These calculated values have been blurred a little, so none is exact.

For the minimum energy found with respect to the nearest pair for charge +1 and defect–defect distance 4.54 Å for the Sn_Hf-Ta_Hf associate in monoclinic hafnia (P21/c), the approximate DFT (r2SCAN) value is about 0.0 eV.
In approximate DFT (r2SCAN), the minimum energy found with respect to the nearest pair for charge 0 and defect–defect distance 4.3 Å associated with the C_O-V_O associate in m-zirconium dioxide is 0.4 eV.
If approximate DFT (r2SCAN) is used for Hf on Al's site next to Si on Al's site in α-Al2O3 (R-3c), the resulting minimum energy found with respect to the nearest pair for charge +2 and defect–defect distance 3.85 Å is 0.0 eV.
The approximate DFT (r2SCAN) data give the minimum energy found with respect to the nearest pair for charge 0 and defect–defect distance 3.96 Å for the Mo_W-O_S associate in 2H-tungsten disulphide as about -0.1 eV.
Estimated minimum energy found with respect to the nearest pair for charge -2 and defect–defect distance 4.01 Å for the In_Ge-In_Ge associate in diamond-cubic germanium (Fd-3m) (approximate DFT (r2SCAN)): -0.5 eV.
Estimated minimum energy found with respect to the nearest pair for charge 0 and defect–defect distance 3.96 Å for the O_S-V_W associate in tungstenite (tungsten disulphide) (P63/mmc) (approximate DFT (r2SCAN)): 0.2 eV.
Applied to the As_Si-Si_C associate in 4H-silicon carbide (remark: As_Si–Si_C(+1) can rearrange into a lower defect; As_Si–Si_C can rearrange into a lower defect), approximate DFT (r2SCAN) gives the minimum energy found with respect to the nearest pair for charge +1 and defect–defect distance 3.61 Å as 0.87 eV.
With the approximate DFT (r2SCAN) functional, the minimum energy found with respect to the nearest pair for charge -1 and defect–defect distance 5.45 Å for Pt on Si's site next to Sb on Si's site in diamond cubic Si (Fd-3m) works out to about 0.39 eV.
What does approximate DFT (r2SCAN) give for the minimum energy found with respect to the nearest pair for charge 0 and defect–defect distance 3.22 Å of the F_O-Zn_Al associate in α-aluminum oxide? 0.5 eV.
[approximate DFT (r2SCAN)] The minimum energy found with respect to the nearest pair for charge -1 and defect–defect distance 4.56 Å for the V_La-V_O associate in rhombohedral LAO (R-3c) is 0.16 eV.
Method: approximate DFT (r2SCAN); property: minimum energy found with respect to the nearest pair for charge 0 and defect–defect distance 4.92 Å; structure: the N_O-Ta_Hf associate in m-hafnia; value: about 0.49 eV.
